Learned estimates of DFT results for possibly hypothetical materials:

Task: estimate the ML-r2SCANh result for Cs3Mg2SnP3 (No. 186).
Answer: static dielectric constant 11.7

Task: estimate the ML-r2SCANh result for K5Ti2Ge3W5O25 (No. 15).
Answer: static dielectric constant 22.2